Estimated by a model fitted to DFT

At the estimated r2SCAN+rVV10 level, Sc$_3$InN(100)/FePd(101) shows a work of separation of 3.15 J/m².

At the estimated r2SCAN+rVV10 level, RhSi(110)/FePd(101) shows a work of separation of 3.16 J/m².

According to estimated r2SCAN+rVV10, K(110) deposited on ZrSi(210) (FeB type) (remark: this method has passed no lab check, and failed one on pairs that react) has a work of separation of 0.9 J/m².

According to estimated r2SCAN+rVV10, PtSi(011)/ThOTe(001) (remark: this method failed a lab check: work of separation) has a work of separation of 0.64 J/m².

At the estimated r2SCAN+rVV10 level, Ti$_2$AlC(0001)/BiS$_2$(110) (remark: this method failed a lab check: work of separation) shows a work of separation of 4.09 J/m².

According to estimated r2SCAN+rVV10, MoSi$_2$(110)/Ti$_2$AlN(0001) has a work of separation of 5.02 J/m².

At the estimated r2SCAN+rVV10 level, Ti(0001) on YVO4(100) (zircon structure) (remark: this method failed a lab check: a work of adhesion's change between two substrates) shows a work of separation of 2.9 J/m².

At the estimated r2SCAN+rVV10 level, Ti$_3$InN(111)/Ca(111) shows a work of separation of 2.03 J/m².